Machine-learning estimates, not calculations

* monoclinic HfO2, F interstitial paired with a Cu interstitial: surrogate HSE06 complex binding energy for Cu(i)^{+} + F(i)^{-} → (Cu(i)–F(i))^{0} (> 0 is attractive) 0.64 eV
* 4H-SiC [P63mc, No. 186], Mg-for-Si substitution paired with a B-for-C substitution: ML-estimated HSE06 (remark: shallow levels aren't counted) trap level Et − Ev (-/0) 0.86 eV